Learned estimates of DFT results for real and hypothetical materials (not first-principles results):

compound & functional & remark & estimated optical band gap (Tauc) [eV] \\
\hline
amorphous 55.7TiO$_{2}$·30.7SiO$_{2}$·13.6Nb$_{2}$O$_{5}$ & ML-r²SCAN with HSE06's shift & a learned potential made the glass; this method failed a lab check & 4.26 \\
amorphous Zn86Si14 oxide & ML-r²SCAN with HSE06's shift & a learned potential made the glass; this method failed a lab check & 2.65 \\
amorphous 70TiO$_{2}$·30HfO$_{2}$ & ML-r²SCAN with HSE06's shift & a learned potential made the glass; this method failed a lab check & 4.10 \\
a-As$_{4}$Te$_{18}$S$_{78}$ & ML-r²SCAN with HSE06's shift & a learned potential made the glass; this method failed a lab check & 1.38 \\